These calculated values have been blurred a little, so none is exact.

The binding energy of the complex (positive = bound) for S_C⁰ + S_C⁺¹ → (S_C-S_C)⁺¹ for the sulfur–sulfur complex (S_C–S_C) in C (carbon) (Fd-3m), according to approximate DFT (r2SCAN), is 1.08 eV.
Within approximate hybrid DFT (HSE06), the binding energy of the complex (positive = bound) for neutral pair from neutral constituents for the tin–carbon complex (Sn_Ga–C_Ga) in GaN (gallium mononitride) comes to 2.20 eV.
Note that the approximate DFT (r2SCAN) minimum computed energy of the pair at 4.2 Å relative to the pair at its shortest separation (total charge -2) for the nitrogen–nitrogen complex (N_O–N_O) in cubic scandium(III) oxide (Ia-3) is about -0.24 eV.
This section concerns the vacancy–carbon complex (V_Al–C_N) in AlN (aluminium nitride) (remark: C_N–v_Al(-4) may not be converged; C_N–v_Al can rearrange into a lower defect), whose minimum computed energy of the pair at 4.37 Å relative to the pair at its shortest separation (total charge -4) in approximate DFT (r2SCAN) is about -1.1 eV.
Property: binding energy of the complex (positive = bound) for Mg_Hf⁻² + Ti_Hf⁻² → (Mg_Hf-Ti_Hf)⁻⁴; system: Mg on Hf's site next to Ti on Hf's site in HfO2 (Pca21) (remark: Mg_Hf–Ti_Hf(-4) may not be converged); approximate PBE0 value: about -0.6 eV.
The metastable (+4/+3) defect level above the top of the valence band for the silicon–carbon complex (Si_Hf–C_O) in ordered Hf₀.₅Zr₀.₅O₂ (Pc, ordered mixed crystal), according to approximate hybrid DFT (HSE06), is 3.46 eV.
When the CdTe/Hg₀.₀₆₂₅Zn₀.₀₆₂₅Cd₀.₈₇₅Te heterojunction, (001) orientation, at the in-plane lattice constant of CdTe is treated with approximate HSE06 + SOC, the band offset VBM(first layer) − VBM(second layer) is about 0.11 eV.
Property: band offset VBM(film) − VBM(substrate); system: a SrCl₂(111)/LuTaO₄(010) heterostructure; approximate r2SCAN+rVV10 with HSE06 band edges value: about 0.7 eV.
For interstitial boron (Bᵢ) diffusion in GaSb (gallium(III) antimonide) (singly positive), the approximate DFT (r2SCAN) energy barrier for three-dimensional migration is 0.95 eV.
